Estimated by a model fitted to DFT

According to ML-predicted r2SCAN+rVV10, cubic Ta3Al2C (110)/cubic Nb3Al2C (110) has a work of separation of 6 J/m².

According to ML-predicted r2SCAN+rVV10, rhombohedral PtTe (0001)/hexagonal LaBr3 (10-10) (remark: this method failed a lab check: work of separation) has a work of separation of 0.2 J/m².

According to ML-predicted r2SCAN+rVV10, cubic Ca (110)/cubic LaPd3 (100) has a work of separation of 3 J/m².

According to ML-predicted r2SCAN+rVV10, P6/mmm La10Si8O3(10-10) on P63/mmc Dy(10-10) has a work of separation of 1.9 J/m².

At the ML-predicted r2SCAN+rVV10 level, hexagonal LaZn5 (11-21)/tetragonal Mo5Si3 (100) shows a work of separation of 3.4 J/m².

According to ML-predicted r2SCAN+rVV10, Ti(0001) on IrO2(110) (rutile structure) (remark: this method has passed no lab check, and failed one on pairs that react) has a work of separation of 6.9 J/m².

At the ML-predicted r2SCAN+rVV10 level, P213 CoSi(100) on Fd-3m LiZn(100) shows a work of separation of 2.6 J/m².

At the ML-predicted r2SCAN+rVV10 level, α-Pt2Si (112)/cubic Ir (110) shows a work of separation of 3.9 J/m².